* MgZn7Te8 (F-43m): ML-r2SCAN average linear thermal expansivity at T = 300 K 8.3 ×10⁻⁶ K⁻¹
* Yb₃Ge₅ deposited on Ga₂AsSb(110): ML-r2SCAN specific interface energy γi 0.20 J/m^2
* Ba₂₁Nb₅Zn₃Co₇Mo₄(1 0 0) surface (I4̄): ML-r2SCAN surface energy σ 0.38 J/m^2
* LiCaZnAlO₄ (I4̄), T/K = 300: ML-r2SCAN kL (no isotope scattering) 5.9 W/m·K
* Rb₂SnI₂Cl₂ (I4/mmm): ML-r2SCAN+rVV10 effective hole mass 0.262 m₀
* NaSrRhH6 (F-43m): ML-r2SCAN effective hole mass 22.2 m₀
* wolfram (Im3̄m), dilute-limit Mo incorporation: ML-r2SCAN enthalpy of solution from the pure element -0.11 eV
* NiZrGeO5 (C2/c): ML-r2SCAN formation energy per atom -2.33 eV atom⁻¹
* Ta₃W₃B₄ (Amm2): ML-r2SCAN B0 324 GPa
* ZrScBrF₆ (Pnma): ML-HSE06 estimated band-gap energy 4.72 eV
* NaCaP₂S₆ (C2): ML-r2SCAN electronic dielectric permittivity εel (r2SCAN meta-GGA) 4.29
* Ag₂MgSnTe₄ (P3₁), carriers: electrons: ML-HSE06 with spin-orbit coupling where it matters, over all directions conduction-band effective mass 0.152 m₀
* crystalline PtW on amorphous HfSiO4: ML-r2SCAN (remark: a learned potential made the glass) rigid work of separation 1.67 J/m^2
* Co(0001) on NaTaO3(001) (orthorhombic perovskite structure): ML-r2SCAN+rVV10 with HSE06 band edges n-type Schottky barrier 0.28 eV
* Rh2Si on AlGaSb2(001): ML-r2SCAN specific interface energy γi 0.55 J/m^2
* Sr₂TeSe (R3m): ML-r2SCAN+rVV10 estimated band-gap energy 2.19 eV
* Sr₅Ni₅Sb (P3m1): ML-r2SCAN estimated band-gap energy 0.00 eV
* MgNiAl₄O₈ (R3m): ML-HSE06 estimated band-gap energy 5.07 eV
* Zr3Sc4Mn17Si3C2 (C2/m): ML-r2SCAN B0 90 GPa
* BaAg₂HfS₄ (C2/c): ML-r2SCAN+rVV10 shear modulus 17.3 GPa
* CrGa₂SiAs₄ (P1): ML-r2SCAN formation energy per atom -0.20 eV atom⁻¹
* interface of Hg₀.₆₈₇₅Cd₀.₃₁₂₅S₀.₈₁₂₅Se₀.₁₈₇₅ with InGaP (In fraction 0.9375) grown on InP(001): ML-HSE06 with spin–orbit coupling (remark: this method failed a lab check) VBO (Hg₀.₆₈₇₅Cd₀.₃₁₂₅S₀.₈₁₂₅Se₀.₁₈₇₅ − In₀.₉₃₇₅Ga₀.₀₆₂₅P) -0.16 eV
* Rb₂GeI₂Cl₂ (I4/mmm): ML-HSE06 estimated band-gap energy 2.13 eV
* Ba₂Tb₃Mg₆Sc₉Te₂₄ (C2/m): ML-r2SCAN room-temperature resistivity 86 μΩ cm